Surrogate-model predictions

Q: What does ML-r²SCAN+rVV10 give for a film of tetragonal Pt$_3$Ge (101) on monoclinic Pd$_5$B$_2$ (100)?
A: The W$_{sep}$ is 3.13 J/m².

Task: estimate the ML-r²SCAN+rVV10 result for a film of orthorhombic SrCaGe (001) on monoclinic Y$_2$SiO$_5$ (11-1).
Answer: W$_{sep}$ 1.16 J/m²

Task: estimate the ML-r²SCAN+rVV10 result for a film of body-centered tetragonal In (001) on tetragonal NiF$_2$ (100) (remark: this method failed a lab check: work of separation).
Answer: W$_{sep}$ 0.43 J/m²

Task: estimate the ML-r²SCAN+rVV10 result for Fm-3m Au(111) on Pnma BaI2(001) (remark: this method failed a lab check: work of separation).
Answer: W$_{sep}$ 0.54 J/m²

Task: estimate the ML-r²SCAN+rVV10 result for a film of monoclinic Pt$_3$Si (10-1) on CsCl-type SmRh (110).
Answer: W$_{sep}$ 3.22 J/m²

Task: estimate the ML-r²SCAN+rVV10 result for NiAl(110) on Mo2C(101) (ζ-Fe2N structure) (remark: this method has passed no lab check, and failed one on pairs that react).
Answer: W$_{sep}$ 3.21 J/m²

Q: What does ML-r²SCAN+rVV10 give for a film of tetragonal NbAs (101) on tetragonal Nb$_3$Si$_2$ (110)?
A: The W$_{sep}$ is 3.63 J/m².

Q: What does ML-r²SCAN+rVV10 give for Pm-3m YPt3(110) on I4/mmm TiAl3(112)?
A: The W$_{sep}$ is 4.61 J/m².

Task: estimate the ML-r²SCAN+rVV10 result for Cmcm InI(010) on R-3 BaSnF6(01-12).
Answer: W$_{sep}$ 0.28 J/m²

Q: What does ML-r²SCAN+rVV10 give for a film of orthorhombic Zr$_3$AlN (001) on hexagonal TaB$_2$ (10-11)?
A: The W$_{sep}$ is 3.24 J/m².

Q: What does ML-r²SCAN+rVV10 give for Pt$_3$Sn (111) on top of V-terminated SrVO$_3$ (001) (cubic perovskite structure) (remark: this method has passed no lab check, and failed one on pairs that react)?
A: The W$_{sep}$ is 1.2 J/m².

Q: What does ML-r²SCAN+rVV10 give for a film of orthorhombic Co$_2$Si (100) on orthorhombic GeS (001) (remark: this method failed a lab check: work of separation)?
A: The W$_{sep}$ is 2.42 J/m².

Task: estimate the ML-r²SCAN+rVV10 result for Ce(111) on TiAl-ended Ti3AlN(111) (antiperovskite structure) (remark: this method has passed no lab check, and failed one on pairs that react).
Answer: W$_{sep}$ 2.85 J/m²

Task: estimate the ML-r²SCAN+rVV10 result for a film of cubic Fe (110) on monoclinic NbSb$_2$ (10-1).
Answer: W$_{sep}$ 2.4 J/m²

Q: What does ML-r²SCAN+rVV10 give for P63/mmc Tb(10-10) on Fm-3m LiCl(100) (remark: this method failed a lab check: work of separation)?
A: The W$_{sep}$ is 0.4 J/m².

Task: estimate the ML-r²SCAN+rVV10 result for a film of D03 Fe$_3$Al (110) on hexagonal BaAg$_5$ (0001).
Answer: W$_{sep}$ 2.35 J/m²

Q: What does ML-r²SCAN+rVV10 give for P-6m2 MoP(10-11) on I41/amd ScVO4(100) (remark: this method failed a lab check: work of separation)?
A: The W$_{sep}$ is 1.08 J/m².

Q: What does ML-r²SCAN+rVV10 give for a film of orthorhombic K$_2$PtS$_2$ (011) on hexagonal AlN (10-10)?
A: The W$_{sep}$ is 0.68 J/m².

Q: What does ML-r²SCAN+rVV10 give for a film of rock-salt TbN (100) on cubic CsPbCl$_3$ (100)?
A: The W$_{sep}$ is 0.69 J/m².

Task: estimate the ML-r²SCAN+rVV10 result for Fm-3m BaS(100) on P-3m1 SnS2(0001).
Answer: W$_{sep}$ 0.41 J/m²

Q: What does ML-r²SCAN+rVV10 give for P63/mmc La(0001) on I41md TaP(001)?
A: The W$_{sep}$ is 3.44 J/m².

Task: estimate the ML-r²SCAN+rVV10 result for a film of hexagonal Nb$_3$Se$_4$ (10-10) on fluorite ThO$_2$ (110) (remark: this method failed a lab check: work of separation).
Answer: W$_{sep}$ 1.12 J/m²

Q: What does ML-r²SCAN+rVV10 give for a film of cubic PbS (110) on orthorhombic Sc$_2$S$_3$ (001)?
A: The W$_{sep}$ is 0.78 J/m².

Task: estimate the ML-r²SCAN+rVV10 result for K (110) on top of C-terminated Ti$_3$AlC (001) (antiperovskite structure) (remark: this method has passed no lab check, and failed one on pairs that react).
Answer: W$_{sep}$ 0.72 J/m²

Q: What does ML-r²SCAN+rVV10 give for C2 Ni5Ge3(100) on P213 PdGa(111)?
A: The W$_{sep}$ is 3.01 J/m².

Q: What does ML-r²SCAN+rVV10 give for a film of orthorhombic W$_2$C (010) on orthorhombic PdF$_4$ (010) (remark: this method failed a lab check: work of separation)?
A: The W$_{sep}$ is 5.64 J/m².

Task: estimate the ML-r²SCAN+rVV10 result for a film of defect chalcopyrite ZnIn$_2$Se$_4$ (001) on orthorhombic FeP$_2$ (101).
Answer: W$_{sep}$ 1.17 J/m²

Q: What does ML-r²SCAN+rVV10 give for a film of β-Ta$_2$N (0001) on tetragonal Ir$_3$Si (101)?
A: The W$_{sep}$ is 6.68 J/m².

Q: What does ML-r²SCAN+rVV10 give for a film of hexagonal Ta$_3$AlC$_2$ (0001) on rhombohedral Y$_2$C (10-14)?
A: The W$_{sep}$ is 3.07 J/m².

Task: estimate the ML-r²SCAN+rVV10 result for a film of M-LiTa$_3$O$_8$ (110) on monoclinic ScTaO$_4$ (110).
Answer: W$_{sep}$ 0.95 J/m²

Task: estimate the ML-r²SCAN+rVV10 result for a film of fcc Al (110) on hexagonal Tc (10-10).
Answer: W$_{sep}$ 3.74 J/m²

Q: What does ML-r²SCAN+rVV10 give for Pnma PtGe(001) on Cmcm ZrGe2(010)?
A: The W$_{sep}$ is 2.45 J/m².